A fitted model's guesses for possibly hypothetical materials (not calculations)

Crystal  Symmetry  Case  Theory  Remark  Result
Zn₂MoSiN₄  #82  v_Zn migration, ion charge: 2, path: the easiest  ML-r²SCAN on a learned potential's paths  -  barrier height for migration 1.2 eV
Ba₃Er₄O₉  #155  Ba and Er on each other's sites, charge: 0  ML-r2SCAN  -  total energy change on exchanging the positions of two nearby atoms 2.1 eV
TaMoSi₂N₅  #160  -  ML-HSE06  -  estimated band gap 0.6 eV
Dy₀.₆Hf₀.₄O₁.₇ on 4H-SiC  -  -  ML-r²SCAN with hybrid band edges  a learned potential made the glass; this method failed a lab check; 4f levels left out  conduction-band offset ΔEc (barrier for electrons) 0.3 eV
Th(AsO₄)Cl  #12  -  ML-r²SCAN+U, with HSE06's ε∞  -  static relative permittivity 12
Ni2SbAs  P21/c  -  ML-r2SCAN  -  E_f -0.2 eV per atom
ScNiSi  Pnma  -  ML-r2SCAN  -  αV/3 at 300 K 10 ×10⁻⁶ K⁻¹
non-crystalline Fe₀.₅₅B₀.₃₂Cr₀.₁₃  -  -  ML-r2SCAN  a learned potential made the glass; the modulus is about 15% above a fully relaxed glass's  Young's modulus E 202 GPa
germanium titanium silicon oxynitride glass (Ti/(Ge+Ti+Si) = 0.15, Si/(Ge+Ti+Si) = 0.14, N/(N+O) = 0.1)  -  -  ML-r²SCAN with HSE06's shift  a learned potential made the glass; this method failed a lab check  estimated band gap energy by the Tauc method 4.3 eV
GeTe₂  #122  -  ML-r²SCAN and r²SCAN+rVV10  -  static relative permittivity 15
Pd  P63/mmc  dilute Sr solute  ML-r2SCAN  -  E_sol relative to the pure solute element -0.8 eV
CaCuP  #194  substitutional Y on the Ca site  ML-r²SCAN with HSE06 band edges  further charges may be stable  (+1/0) defect level above the top of the valence band 0.3 eV
SrInF₅  #15  at 300 K  ML-r2SCAN  -  phonon thermal conductivity of the isotopically pure crystal 1.8 W m-1 K-1
C₁₂H₂₀N₆O₈Cr₂Zn  #12  -  ML-r²SCAN+rVV10  -  me* 19 m0
Hf₀.₄₅As₀.₂₈Se₀.₂₇ glass  -  -  ML-r²SCAN with HSE06's shift  a learned potential made the glass; this method failed a lab check  estimated band gap energy by the Tauc method 2.4 eV
LiAs₃O₈  #15  -  ML-r²SCAN+rVV10  -  shear modulus G 107 GPa
InPS₄  #82  substitutional As on the S site  ML-HSE06  further charges may be stable  (+1/0) defect level above the top of the valence band 0.9 eV
Ca₂Co₂Ge₂N  #12  -  ML-r2SCAN  -  estimated band gap 0.0 eV
NaBiSiO4  Pnma  -  ML-r²SCAN, quasi-harmonic to first order  -  direction-averaged linear expansion coefficient αL(300 K) computed with the r2SCAN functional 13 ×10⁻⁶ K⁻¹
Se₀.₄₄Te₀.₄₃In₀.₀₈Sb₀.₀₅ glass  -  -  ML-r²SCAN with HSE06's shift  a learned potential made the glass; this method failed a lab check  estimated band gap energy by the Tauc method 0.7 eV
tetragonal NiSi₃P₄(100) with a tetragonal Ta₅Si₃(110) overlayer  -  -  ML-r²SCAN+rVV10 with HSE06 band edges  this method failed a lab check  electron injection barrier 0.5 eV
Te₀.₄₇In₀.₃₄Zn₀.₁₉ glass  -  -  ML-r2SCAN  a learned potential made the glass  static relative permittivity εr 21
Al8CrGa3Au18  Amm2  -  ML-r2SCAN  -  estimated band gap 0.0 eV
Mg₃WO₆  #205  -  ML-r2SCAN  without LO-TO splitting  highest optical phonon frequency at Γ 862 cm-1